Estimated by a model fitted to DFT

When Se on Si's site next to interstitial Na in 4H-SiC [P63mc] is calculated with ML-predicted hybrid DFT (HSE06), the pair binding energy (positive = bound) for p-type limit, EF = Ev is -0.94 eV.

We ran estimated hybrid DFT (HSE06) on the V_{Hf}–N_{O} complex in baddeleyite-type HfO2 and found that its pair binding energy (positive = bound) for (N_{O}-V_{Hf})^4+ from N_{O}^4+ + V_{Hf}^0 is 4.93 eV.